Surrogate-model predictions

{"formula": "w-AlN", "case": "1NN complex of a single B atom replacing Al with substitutional Se on the N site", "xc": "ML-HSE06", "remark": "shallow levels aren't counted", "transition level above valence band (+4/+1) [eV]": 0.17}
{"formula": "Si-I", "case": "Ag_Si substitution next to interstitial Fe", "xc": "surrogate HSE06", "remark": "shallow levels aren't counted", "transition level above valence band (0/-1) [eV]": 0.71}
{"formula": "diamond", "case": "S_C-K_i complex", "xc": "ML-HSE06", "remark": "shallow levels aren't counted", "+1/0 ionization level above the VBM [eV]": 3.54}
{"formula": "wurtzite ZnO", "case": "Mo on Zn's site next to interstitial Ni", "xc": "estimated HSE06", "remark": "shallow levels aren't counted", "thermodynamic +3/+2 level above the valence band [eV]": 0.92}
{"formula": "monoclinic HfO2", "case": "single Ni interstitial as a nearest neighbour of S substituting for O", "xc": "estimated HSE06", "remark": "shallow levels aren't counted", "E(+2/+1) − E_VBM [eV]": 2.42}
{"formula": "bulk 2H-MoS2", "case": "nitrogen replacing a sulfur atom paired with interstitial iron", "xc": "ML-predicted HSE06", "remark": "shallow levels aren't counted", "ε(+1/0) − E_V [eV]": 1.03}
{"formula": "α-quartz SiO2", "case": "fluorine in place of one oxygen atom paired with an oxygen atom occupying a silicon site", "xc": "surrogate HSE06", "remark": "shallow levels aren't counted", "ε(+2/+1) referenced to the valence band edge [eV]": 0.43}
{"formula": "HfZrO4", "sg": "Pc", "case": "complex of a K atom occupying a Zr site and substitutional Mn on the Zr sublattice, an ordered alloy", "xc": "surrogate HSE06", "remark": "shallow levels aren't counted", "energy of the +2/+1 transition above the valence band top [eV]": 0.8}
{"formula": "wurtzite gallium nitride", "case": "vanadium in an interstitial position neighboring a substitutional Re impurity at the Ga site", "xc": "ML-hybrid DFT (HSE06)", "remark": "shallow levels aren't counted", "transition level ε(3+/2+) measured from the VBM [eV]": 1.26}
{"formula": "3C-SiC", "case": "Cl occupying one C site immediately neighbouring P at a site normally held by C", "xc": "estimated HSE06", "remark": "shallow levels aren't counted", "transition level above valence band (+1/0) [eV]": 2.2}
{"formula": "zinc-blende ZnS", "case": "C on S's site next to Na on Zn's site", "xc": "ML-estimated HSE06", "remark": "shallow levels aren't counted", "E(-1/-2) − E_VBM [eV]": 1.78}
{"formula": "crystalline InGaZnO4, with Ga and Zn ordered in rows", "case": "Mg_Ga-Re_In pair", "xc": "ML-HSE06", "remark": "shallow levels aren't counted", "transition level for +1/0 relative to the VBM [eV]": 2.45}
{"formula": "sapphire (Al2O3)", "case": "Na at a site normally held by Al immediately neighbouring Ta on the Al sublattice", "xc": "ML-estimated HSE06", "remark": "shallow levels aren't counted", "energy of the +2/+1 transition above the valence band top [eV]": 0.57}
{"formula": "zinc-blende GaP", "sg": "F-43m", "case": "complex of Ge at a Ga site and a Ga vacancy", "xc": "surrogate HSE06", "remark": "shallow levels aren't counted", "-1/-2 thermodynamic level (from VBM) [eV]": 0.83}
{"formula": "c-BN", "case": "one F atom in place of a host N atom and S on the N sublattice side by side", "xc": "estimated HSE06", "remark": "shallow levels aren't counted", "(0/-1) level measured from the valence band maximum [eV]": 4.81}
{"formula": "m-ZrO2", "case": "complex of W on the Zr sublattice and the Cl_O substitutional defect at nearest-neighbour separation", "xc": "ML-HSE06", "remark": "shallow levels aren't counted", "thermodynamic +2/+1 level above the valence band [eV]": 3.18}